Estimates from a network trained on simulations:

When La$_3$PdAg$_2$In$_3$ [P$\bar{6}$2m] is calculated with ML-r²SCAN, quasi-harmonic to first order, the α$_V$/3 at room temperature (r2SCAN) is 15 ×10⁻⁶ K⁻¹.

When Zr$_2$Zn$_{16}$Al [R3m] is calculated with ML-r²SCAN, quasi-harmonic to first order, the α$_V$/3 at room temperature (r2SCAN) is 17 ×10⁻⁶ K⁻¹.